Estimates, from a fitted model

# ML-estimated electron affinity [eV]; ML-estimated room-temperature thermal conductivity [W/(cm K)]; ML-estimated fundamental band gap [eV]
CaCu₂SnS₄ = 3.82 0.0159 1.86
CH5N2SnCl3 = 3.41 0.0109 3.42
K2Rb2CdSb2 = 1.88 0.0084 1.18
RuS₀.₅₇₆Se₁.₃₄₄ = 4.26 0.099 1.02
CeBiBr6 = 4.09 0.00462 2.56
ZnAg2C4N4O4 = 2.54 0.0122 4.04
Na2S5O6 = 2.57 0.0180 3.51
Ca₂MnS₄ = 3.29 0.0165 1.51
Zn₀.₆₈Sn₁.₃₂N₂ = 4.51 0.169 1.40
C3F6IKO4 = 3.68 0.0096 3.70
K₀.₉₇Na₀.₀₃I = 1.06 0.0180 5.97
CF₅O₂Sn₀.₃Cr₀.₇Br₃ = 5.46 0.0097 2.01
ScFe₂Cl₇ = 4.08 0.0145 3.24
K₂RbGa₂AsP₂ = 1.72 0.0160 1.35
Ca2Ga4PbS9 = 3.19 0.0108 2.89
Hf₀.₄₁₂Zr₀.₆₁₈Se₂ = 4.99 0.0410 1.07